{"formula": "Y3Al6Fe8Cu5", "sg": "P6_3mc", "xc": "ML-r2SCAN", "bare plasma frequency ωpl [eV]": 1.96}
{"formula": "amorphous Al47Mg26La14Si13 oxide", "xc": "ML-HSE06", "remark": "a learned potential made the glass", "predicted band gap Eg including band-tail states [eV]": 5.23}